# Learned estimates of DFT results for possibly hypothetical materials

compound & symmetry & method & incompressibility K [GPa] \\
\hline
Ce$_4$Mn$_6$Be$_3$In$_3$N$_6$ & Cmcm, orthorhombic & ML-r2SCAN & 97 \\
Zr$_2$MnAl$_8$ & P4/mmm, tetragonal & ML-r2SCAN & 104 \\
HoMn$_4$Co$_8$ & I4/mmm, tetragonal & ML-r2SCAN & 135 \\
NiTaO$_4$ & P2/c, monoclinic & ML-r2SCAN+U & 192 \\
Mg$_2$Zr$_2$Al$_2$ZnGe$_3$Rh$_4$ & P-4m2, tetragonal & ML-r2SCAN & 139 \\
LaMgPdSi$_2$ & I-4m2, tetragonal & ML-r2SCAN & 98 \\
Y$_3$AuSnSe$_7$ & C2, monoclinic & ML-r2SCAN+rVV10 & 47 \\
Sc3Cu3Ni3Sn2Rh2 & Cmce & ML-r2SCAN & 143 \\
BaGd$_2$Si$_3$O$_{10}$ & P2$_1$/m, monoclinic & ML-r2SCAN & 93 \\
nickel molybdate (NiMoO$_4$) & P2/c, monoclinic & ML-r2SCAN+U & 169 \\
Re$_5$Rh$_2$Pt & I4/mmm, tetragonal & ML-r2SCAN & 329 \\
K(NH3)2I & C2/c & ML-r2SCAN+rVV10 & 11 \\
BaAl$_2$ & I4/mmm, tetragonal & ML-r2SCAN & 34 \\
MoTa$_3$V$_8$ & P3m1, trigonal & ML-r2SCAN & 222 \\
W(AlO$_3$)$_2$ & C2/m, monoclinic & ML-r2SCAN+rVV10 & 203 \\
Ba$_2$ScFeO$_6$ & Fm-3m, cubic & ML-r2SCAN+U & 153 \\